{"formula": "SrRu2H6", "sg": "Cc", "case": "(110) surface", "xc": "ML-r2SCAN", "E_surf [J/m^2]": 0.75}
{"formula": "RbCaAsCl6", "sg": "P312", "xc": "ML-r2SCAN+rVV10", "valence-band hole effective mass [m_0]": 16.3}
{"formula": "Al0.3125In0.6875P/AlAs heterostructure on GaSb(001)", "xc": "ML-HSE06 + spin-orbit coupling", "remark": "this method failed a lab check", "valence band offset ΔEv (positive if lower in AlAs) [eV]": -0.10}
{"formula": "film of ScSb on Si(111)", "xc": "ML-r2SCAN with HSE06 band edges", "remark": "this method failed a lab check", "n-type barrier height [eV]": 0.29}
{"formula": "Ba2PdAg4Ga3", "sg": "P-4m2", "xc": "ML-r2SCAN", "predicted Eg [eV]": 0.00}
{"formula": "TlSc3S5", "sg": "P21/m", "case": "(100) surface", "xc": "an ML model of the study of adsorption in HSE06 (starting from r2SCAN's structures)", "E_ads of NH3 (HSE06) [eV]": -0.83}
{"formula": "glassy Fe-B-Hf (23 at.% B and 7 at.% Hf, balance Fe)", "xc": "ML-r2SCAN", "remark": "a learned potential made the glass", "mass density [g cm⁻³]": 8.22}
{"formula": "Ni2TiIn", "sg": "I4/mmm", "xc": "ML-r2SCAN", "predicted Eg [eV]": 0.00}
{"formula": "Mg2TaO4", "sg": "P3m1", "case": "(01-12) surface, from the bulk band edges", "xc": "ML-r2SCAN+U", "ionization potential [eV]": 3.12}
{"formula": "SrO(001) (rock salt type)/Mg(0001) interface", "xc": "ML-r2SCAN+rVV10", "remark": "this method failed a lab check", "work of separation [J/m^2]": 0.61}
{"formula": "SrAcAlTiO6", "sg": "P4/nmm", "xc": "ML-r2SCAN", "ε∞ (r2SCAN)": 4.66}
{"formula": "La3Y2Br5Cl10", "sg": "P41", "case": "(110) surface", "xc": "ML-r2SCAN+rVV10", "ionization potential [eV]": 7.65}